ML estimates for known or invented materials (not first-principles results):

Calculations on Sr₂Ce₃P₄Pd₂O₂₂ (#82) with ML-HSE yield a Δn of 0.110.
Calculations on In3Gd5O12 (I212121) with ML-r²SCAN yield an estimated band gap volume deformation potential of -3.08 eV.
Calculations on BeCe₂O₄ (#62) with ML-r²SCAN+U and HSE06 yield an optical refractive index of 2.03.
With ML-r²SCAN, we obtain for the strontium hafnium oxide(001) surface (#63) (from the bulk band edges) a CBM depth below vacuum of 0.68 eV.
Calculations on Ba3SrCo2Ag2O8 (Pmn21) with ML-r²SCAN yield a total IR intensity of 10012 km/mol.
Calculations on Sc₃Pd₄Cu₂ (#12) with ML-r²SCAN yield an absorptive part ε2 of the interband dielectric function averaged from 800 to 2500 nm of 30.9.
Calculations on MgTaTiFe₆Co₃ (#65) with ML-r²SCAN yield an energy of formation including the spin-orbit interaction of -0.04 eV atom⁻¹.
With ML-r²SCAN and r²SCAN+rVV10, we obtain for MgCl2 (I-42d) an electronic polarizability αe of 6.51 Å³ per formula unit.
With ML-r²SCAN, we obtain for Mg₅InAl (#15) a DOS(EF) of 0.361 per eV per atom.
Calculations on Sr₂NiTi₆Ga (#166) with ML-r²SCAN yield an RMS Fermi velocity of 1.79 ×10⁵ m/s.
Calculations on BaCu₂V₂O₈ (#122) with ML-r²SCAN shifted to the HSE06 gap yield an estimated absorption threshold measured from the band-gap energy of 0.026 eV.
Calculations on La₃CaGaSe₇ (#5) (300 K) with ML-r²SCAN yield a phonon thermal conductivity of 1.03 W/(m K).
With ML-r²SCAN, we obtain for Ca₅YbZn₂Pt₆ (#12) an ε2 at 2 eV excluding the intraband (Drude) term of 13.6.
With ML-r²SCAN+U, we obtain for Sr₂Fe₂Se₅ (#46) a frequency of the uppermost LO branch as q → 0 of 284 cm-1.
With ML-r²SCAN, we obtain for Na₂MoO₂F₄ (#14) a slope of Eg versus pressure of 3 meV/GPa.
Calculations on Lu₁₅RuMo₈O₄₈ (#3) with ML-r²SCAN yield a total magnetic moment per atom of 0.023 Bohr magnetons per atom.
With ML-r²SCAN+rVV10, we obtain for C18H28CuF2N4O6 (P-1) a gap to the next-higher conduction band in the same spin channel of 1.27 eV.
Calculations on Ni3Al5 (Cmcm) with ML-r²SCAN yield an ε2 at 0.75 eV excluding the intraband (Drude) term of 38.3.
Calculations on dirubidium selenide (#225) with ML-r²SCAN yield a maximum phonon wavenumber of 138 cm-1.
With ML-r²SCAN + spin-orbit coupling, we obtain for Ca10FeTi8TaSi10O50 (P-1) a linear spin-splitting coefficient of the conduction band of 0.0000 eV Å.
Calculations on GdSr2YCd2O7 (P4/mmm) with ML-HSE yield a sub-bandgap reflectance of 0.107.
With ML-r²SCAN, we obtain for Sr₂PtGe₃ (#191) an atomic volume of 24.4 Å^3/atom.
Calculations on SrSn₂O₅ (#55) with ML-r²SCAN yield a Young's modulus of 154 GPa.
With ML-r²SCAN+rVV10 and r²SCAN, we obtain for Rb₃AlP₂ (#15) a hole-polaron binding energy Eb of 78 meV.
With ML-r²SCAN, we obtain for wurtzite-derived Zn₃MoN₄ an electron Fröhlich coupling constant of 1.23.
With ML-r²SCAN, we obtain for ScRhW₂ (#62) a DOS(EF) of 0.500 per eV per atom.
With ML-r²SCAN, we obtain for PtAu₂ (#139) an ε2 at 1.5 eV excluding the intraband (Drude) term of 21.9.
Calculations on KRbU₂O₇ (#12) (300 K) with ML-r²SCAN yield a median phonon mean free path for heat conduction of 3.60 nm.
With ML-r²SCAN, we obtain for SrMnGa₆ (#123) a speed of sound (transverse waves) of 2.24 km s⁻¹.
With ML-r²SCAN, we obtain for Mg₆CuIn (#139) a vib. free energy (100 K) of 26.0 meV per atom.
Calculations on Rb₃Sc₃PoSe₅ (#8) with ML-r²SCAN yield an energy separation between the two lowest conduction bands of 0.26 eV.
With ML-r²SCAN shifted to the HSE06 gap, we obtain for K₂LiRhH₆ (#164) a birefringence in the long-wavelength limit of 0.046.